# Approximate values from a learned model for real and hypothetical materials (not calculations)

(010) MgAl2Te3Se surface (Aem2); ML-r2SCAN+rVV10; E_vac − E_VBM: 5.80 eV
MnSb3(PO4)4 (Pm); ML-hybrid DFT (HSE06); predicted bandgap: 1.12 eV
Ca6Si4Ag5Os5O30 (Pmmm); ML-hybrid DFT (HSE06); predicted bandgap: 0.07 eV
amorphous Si63Y30Al7 oxynitride with 23% N; ML-DFT (r2SCAN) (remark: a learned potential made the glass); E_form: -2.72 eV/atom